# Approximate values from a learned model for known or invented materials (not simulated directly)

Task: estimate the ML-r2SCAN with HSE06's shift result for amorphous Zr50Ti24Y13Si13 oxide (remark: a learned potential made the glass; this method failed a lab check).
Answer: predicted Tauc gap 4.47 eV

Q: What does ML-r2SCAN with HSE06's shift give for glassy Hf$_{41}$As$_{19}$S$_{40}$ (remark: a learned potential made the glass; this method failed a lab check)?
A: The predicted Tauc gap is 2.50 eV.

Q: What does ML-r2SCAN with HSE06's shift give for glassy Ge$_{52}$Si$_{16}$Te$_{20}$S$_{12}$ (remark: a learned potential made the glass; this method failed a lab check)?
A: The predicted Tauc gap is 0.59 eV.

Task: estimate the ML-r2SCAN with HSE06's shift result for glassy Ti$_{22}$As$_{28}$Se$_{50}$ (remark: a learned potential made the glass; this method failed a lab check).
Answer: predicted Tauc gap 1.48 eV

Task: estimate the ML-r2SCAN with HSE06's shift result for glassy 66SiO$_{2}$·17SnO$_{2}$·17WO$_{3}$ (remark: a learned potential made the glass; this method failed a lab check).
Answer: predicted Tauc gap 4.52 eV

Q: What does ML-r2SCAN with HSE06's shift give for glassy Al$_{0.66}$Si$_{0.34}$O$_{1.235}$N$_{0.29}$ (remark: a learned potential made the glass; this method failed a lab check)?
A: The predicted Tauc gap is 5.43 eV.

Q: What does ML-r2SCAN with HSE06's shift give for amorphous Zr43Ba34Cu23 oxide (remark: a learned potential made the glass; this method failed a lab check)?
A: The predicted Tauc gap is 4.36 eV.

Task: estimate the ML-r2SCAN with HSE06's shift result for amorphous Zn16As40S18Se26 (remark: a learned potential made the glass; this method failed a lab check).
Answer: predicted Tauc gap 1.50 eV

Q: What does ML-r2SCAN with HSE06's shift give for glassy Zr$_{0.9}$La$_{0.1}$O$_{1.079}$N$_{0.581}$ (remark: a learned potential made the glass; this method failed a lab check)?
A: The predicted Tauc gap is 3.26 eV.

Q: What does ML-r2SCAN with HSE06's shift give for amorphous S73Ta27 oxide (remark: a learned potential made the glass; this method failed a lab check)?
A: The predicted Tauc gap is 4.71 eV.

Q: What does ML-r2SCAN with HSE06's shift give for glassy Al$_{0.48}$Si$_{0.46}$Sr$_{0.06}$O$_{0.648}$N$_{0.702}$ (remark: a learned potential made the glass; this method failed a lab check)?
A: The predicted Tauc gap is 4.83 eV.

Q: What does ML-r2SCAN with HSE06's shift give for amorphous Ge6Se75Te19 (remark: a learned potential made the glass; this method failed a lab check)?
A: The predicted Tauc gap is 1.10 eV.